Estimated by a model fitted to DFT

Fd-3m SrPd2(100) on I-42m Cu2ZnGeSe4(001) by ML-r2SCAN+rVV10 (remark: this method failed a lab check: work of separation) -> work of separation (WoS) 2 J m⁻²
Pm-3m MgAu(110) on Pm-3m TmMg(100) by ML-r2SCAN+rVV10 -> work of separation (WoS) 2.3 J m⁻²
Cmcm ZrGe2(021) on F-43m LiZnP(110) by ML-r2SCAN+rVV10 (remark: this method failed a lab check: work of separation) -> work of separation (WoS) 0.9 J m⁻²
Fm-3m Au(110) on P63/mmc Zr(10-10) by ML-r2SCAN+rVV10 -> work of separation (WoS) 3.8 J m⁻²
orthorhombic Fe₃Al₂Si₄(021) grown on tetragonal VNi₃(101) by ML-r2SCAN+rVV10 -> work of separation (WoS) 4.8 J m⁻²
Zn(0001)/Sc₂Si₂O₇(110) by ML-r2SCAN+rVV10 (remark: this method failed a lab check: a work of adhesion's change between two substrates) -> interfacial cleavage energy 0.4 J m⁻²
cubic ScS(100) grown on monoclinic CoGe(100) by ML-r2SCAN+rVV10 -> work of separation (WoS) 1.8 J m⁻²
tetragonal SrHCl(001) grown on spinel ZnRh₂O₄(100) by ML-r2SCAN+rVV10 -> work of separation (WoS) 1.2 J m⁻²
D022 NbGa₃(001) grown on hexagonal Co(10-11) by ML-r2SCAN+rVV10 -> work of separation (WoS) 3.9 J m⁻²
monoclinic Y₂Si₂O₇(110) grown on hexagonal AlN(11-20) by ML-r2SCAN+rVV10 -> work of separation (WoS) 1.8 J m⁻²
tetragonal Mo₃B₂(201) grown on cubic MgPd(110) by ML-r2SCAN+rVV10 -> work of separation (WoS) 3.4 J m⁻²
P-3m1 HfTe2(0001) on Fddd Ag2SO4(001) by ML-r2SCAN+rVV10 (remark: this method failed a lab check: work of separation) -> work of separation (WoS) 0.4 J m⁻²